Neural-network predictions for possibly hypothetical materials:

Task: estimate the ML-r²SCAN+rVV10 result for LuOI (space group P4/nmm).
Answer: average LTC at 300 K excluding isotope scattering, from r2SCAN Boltzmann transport calculations 5.3 W/mK

Q: What does ML-r²SCAN+rVV10 give for HgZnSeS (space group R3m)?
A: The average LTC at 300 K excluding isotope scattering, from r2SCAN Boltzmann transport calculations is 1.58 W/mK.